A fitted model's guesses for possibly hypothetical materials

## Sr2ScRh4Zn3 (P-4m2)
ML-DFT-r2SCAN results
reflectance (650 nm): 55.1 %

## WPd12Sn3 (P4/mmm)
ML-DFT-r2SCAN results
reflectance (650 nm): 64.4 %

## Rh2Pb3 (R-3c)
ML-DFT-r2SCAN results
reflectance (650 nm): 58.0 %

## MgPdCuAg (F-43m)
ML-DFT-r2SCAN results
reflectance (650 nm): 79.8 %

## ScIn6Bi2 (P4/nmm)
ML-r2SCAN+rVV10 results
reflectance (650 nm): 75.7 %

## AuGa (P213)
ML-DFT-r2SCAN results
reflectance (650 nm): 75.6 %

## Ca2FeRu3 (R-3m)
ML-DFT-r2SCAN results
reflectance (650 nm): 68.0 %

## V2Re4C3N (P63/mmc)
ML-DFT-r2SCAN results
reflectance (650 nm): 52.0 %